Machine-learning estimates, not calculations

Within surrogate HSE06, a single Li atom replacing Hf immediately neighbouring the Ba-on-Hf substitution in m-HfO2 (remark: shallow levels aren't counted) is found to have a thermodynamic charge transition level (-1/-3) from the valence band of 1.96 eV.
Within ML-r2SCAN, Ni migration by the vacancy mechanism in In2O3 in Ia-3 (bixbyite, on In's site, paired with a vacancy of In, charge -4) is found to have a migration energy of 1.9 eV.
Within ML-HSE06, F on O's site next to Na on Si's site in α-quartz SiO2 is found to have a binding energy (positive if they attract) (F_O(+1) + Na_Si(0) → F_O–Na_Si(+1)) of 2.73 eV.
Within ML-predicted HSE06, Sn replacing an In atom beside B in place of one In atom in zinc-blende InP is found to have a binding energy (Fermi level at the conduction band's bottom) of -0.03 eV.
The Zn_Y-C_i pair in bixbyite Y2O3 was studied in ML-predicted HSE06, where its Fermi-level-dependent binding energy at the conduction band's bottom equals -0.47 eV.
The -2 state of Ti(C) diffusing via V(C) in 3C-SiC was studied in ML-predicted r2SCAN, where its migration energy equals 4.74 eV.
Within surrogate HSE06, the interstitial In atom carrying total charge +3 in ZnTe (zinc-blende) is found to have a migration enthalpy of 1.2 eV.
Within ML-HSE06, a beryllium atom occupying a carbon site beside substitutional beryllium on the carbon sublattice in C in Fd-3m (remark: shallow levels aren't counted) is found to have a -1/-2 ionization level above the VBM of 3.22 eV.